Surrogate-model predictions

crystal  system  theory  remark  result
wurtzite GaN  nearest-neighbor pair of magnesium in place of one gallium atom and potassium replacing a gallium atom  surrogate HSE06  shallow levels aren't counted  +1/0 level relative to the VBM 0.42 eV
α-Al2O3  substitutional indium on the aluminum sublattice next to a silicon atom occupying an aluminum site  ML-estimated HSE06  shallow levels aren't counted  +1/-1 ionization level above the VBM 6.77 eV
Si-I  1NN complex of P substituting for Si with Cu at an interstitial site  ML-estimated HSE06  shallow levels aren't counted  +2/+1 level relative to the VBM 0.53 eV
bixbyite In2O3  first-neighbour pair formed by substitutional C on the O site and substitutional La on the In site  estimated HSE06  shallow levels aren't counted  +6/+4 level, VBM-referenced 1.45 eV